melt-quenched amorphous iron-boron (59 at.% Fe and 41 at.% B) was studied in ML-r2SCAN meta-GGA (remark: a learned potential made the glass), where its mass density (ρ) equals 6.89 g cm⁻³.

V_Ag in AgAuBa4O6 (space group Cmcm) was studied in ML-HSE06 hybrid DFT (remark: further charges may be stable), where its ε(−/0) − Ev equals 0.51 eV.

Within ML-r2SCAN meta-GGA, a (010)-oriented LiO4Ra2V surface (space group Cmc21) is found to have a valence band maximum below the vacuum level of 1.44 eV.

MoO5Sb (space group P-3m1) was studied in ML-r2SCAN meta-GGA, where its electronic part of the relative permittivity (εel) equals 4.30.